Neither calculated nor measured, every value below is a machine-learned model's estimate of what the named method would find. Some random noise has been added.

With the ML-estimated hybrid DFT (HSE06) functional, the E_b (energy cost of separating the pair) for neutral defects for a defect pair of zinc at an interstitial site and vanadium at an interstitial site in alpha-quartz SiO2 (#154) works out to 1.1 eV.
At the ML-estimated hybrid DFT (HSE06) level, the association energy (neutral defects, positive means attraction) for Cl on N's site next to interstitial Au in wurtzite AlN (P63mc) is 2.3 eV.
When a B-for-Hf substitution neighboring a vacancy on the O sublattice (BHf–VO) in hafnium(IV) oxide (Pca2_1) is treated with ML-estimated hybrid DFT (HSE06), the pair binding energy (positive means attraction) for neutral defects is about 4.1 eV.
If you need the binding energy of the complex for neutral defects (positive = bound) for a defect pair of sulfur at the oxygen position and antimony at the oxygen position in α-quartz GeO2, ML-estimated hybrid DFT (HSE06) gives -0.38 eV.
ML-estimated hybrid DFT (HSE06) | a Cu atom occupying a Cd lattice site complexed with an interstitial Pd atom (Cu_Cd–Pd_i) in zinc-blende CdTe | binding energy Eb for neutral defects (energy released on pairing) | 1.21 eV
Density functional theory with ML-estimated hybrid DFT (HSE06) puts the binding energy (energy released on pairing) for neutral defects for interstitial Fe next to interstitial Mo in ceria (CeO2) (Fm-3m) at 0.7 eV.
Using ML-estimated hybrid DFT (HSE06), we find that the pair binding energy for neutral pair from neutral constituents (energy released on pairing) for zirconium on the boron site adjacent to a vacant boron site (ZrB–VB) in BN (F-43m) is 5.9 eV.
